Estimated by a model fitted to DFT

P63/mmc Hf(10-11) on Fd-3m Pd13Te3(100) by estimated r²SCAN+rVV10 -> interface separation energy 4.44 J/m^2
I4/mmm NbGa3(001) on Fm-3m TbTe(100) by estimated r²SCAN+rVV10 -> interface separation energy 1.58 J/m^2
Al (100)/Ru$_{4}$Si$_{3}$ (001) interface by estimated r²SCAN+rVV10 -> interface separation energy 3.27 J/m^2
Fm-3m Ac(110) on Cmcm Zr3AlN(010) by estimated r²SCAN+rVV10 -> interface separation energy 2.1 J/m^2
ScPd$_{3}$ (110)/V$_{3}$B$_{2}$ (201) interface by estimated r²SCAN+rVV10 -> interface separation energy 4.08 J/m^2
I4/mmm TaNi2(112) on Cmcm Pd3S(111) by estimated r²SCAN+rVV10 -> interface separation energy 4.74 J/m^2
InSb (111)B/BeO (0001)A interface by estimated r²SCAN+rVV10 -> interface separation energy 0.79 J/m^2
hexagonal GaN (10$\bar{1}$0)/Er$_{2}$O$_{2}$Se (0001) interface by estimated r²SCAN+rVV10 -> interface separation energy 1.37 J/m^2